Approximate values: calculated results with some random noise added.

For a C–H defect pair (C_O–Hᵢ) in monoclinic ZrO₂ (remark: C_O–H_i(+5) may not be converged), the transition level (+3/+5) above Ev expected from approximate PBE0 is 2.7 eV.
Note that the approximate DFT-HSE06 acceptor level (-1/0) above Ev for Li incorporated on the Be sublattice (Li_Be) in wurtzite BeO (P6₃mc) is 0.66 eV.
For an Al–In defect pair (Al_Hf–In_Hf) in monoclinic HfO₂ (remark: the host may rearrange around Al_Hf–In_Hf(+1); a lower state of Al_Hf–In_Hf(+1) may be missing; the host may rearrange around Al_Hf–In_Hf(0)), the approximate DFT-HSE06 donor level (0/+1) above Ev is 0.39 eV.
The approximate DFT-r2SCAN triple acceptor level (-3/-2) above Ev for a F–vacancy defect pair (F_O–Vac_O) in zircon-type HfSiO₄ is 5.88 eV.
In approximate DFT-r2SCAN, the transition level (+1/+3) above Ev associated with a Ge–vacancy defect pair (Ge_Al–Vac_O) in α-Al₂O₃ (R3̄c) (remark: Ge_Al–v_O can rearrange into a lower defect) is 1.2 eV.
The approximate DFT-HSE06 prediction for the double acceptor level (-2/-1) above Ev of La on Hf's site next to Ti on Hf's site in HfZrO4 (Pc, an ordered alloy) is about 3.89 eV.
Note that the approximate DFT-r2SCAN acceptor level (-1/0) above Ev for a Mg–vacancy defect pair (Mg_Hf–Vac_O) in HfZrO₄ (Pc, ordered alloy phase) is about 3.43 eV.
For a system consisting of Al incorporated on the Y sublattice (Al_Y) in cubic Y₂O₃ (Ia3̄), the approximate DFT-HSE06 donor level (0/+1) above Ev is about 1.27 eV.
The approximate DFT-HSE06 result for the triple donor level (+2/+3) above Ev of a Be–N defect pair (Be_Ga–N_O) in beta-Ga₂O₃ (C2/m) (remark: Be_Ga–N_O(+2) has rearranged away from the named sites; the host may rearrange around Be_Ga–N_O(+2); the host may rearrange around Be_Ga–N_O(+3)) is about 1.38 eV.
With the approximate DFT-HSE06 functional, the donor level (0/+1) above Ev for Sc on Ga's site next to interstitial N in wurtzite GaN (P63mc) works out to about 1.0 eV.
Entry for a vacancy of O next to interstitial H in hexagonal La2O3 (P-3m1): approximate DFT-r2SCAN triple acceptor level (-3/-2) above Ev = about 4.2 eV.
The approximate DFT-HSE06 value of the acceptor level (-1/0) above Ev for an Al–Be defect pair (Al_C–Be_C) in cubic diamond (C) is about 0.8 eV.
Approximate DFT-HSE06 puts the acceptor level (-1/0) above Ev for an Al–Ti defect pair (Al_Zr–Ti_Hf) in HfZrO₄ (Pc, ordered alloy phase) at about 0.59 eV.
In the case of a Ge–N defect pair (Ge_La–N_O) in hexagonal La₂O₃ (remark: Ge_La–N_O(+5) may not be converged), the transition level (+3/+5) above Ev from approximate DFT-HSE06 is about 1.58 eV.
Turning to a vacancy–H defect pair (Vac_In–Hᵢ) in InGaZnO₄ (P2/m, ordered alloy phase) (remark: v_In–H_i(+2) can rearrange into a lower defect; the host may rearrange around v_In–H_i(+2); the host may rearrange around v_In–H_i(+1)), the approximate DFT-HSE06 double donor level (+1/+2) above Ev amounts to 0.5 eV.
The approximate PBE0 prediction for the acceptor level (-1/0) above Ev of Ca on Zr's site next to Mg on Zr's site in monoclinic ZrO2 (P21/c) (remark: the host may rearrange around Ca_Zr–Mg_Zr(0); the host may rearrange around Ca_Zr–Mg_Zr(-1)) is 1.38 eV.
